Machine-learning estimates, not calculations

Crystal & Functional & Work per unit area to separate the interface into two free surfaces [J/m2] \\
\hline
Cmcm NiB(010) on R-3c Ti2O3(11-20) & surrogate r²SCAN+rVV10 & 1.88 \\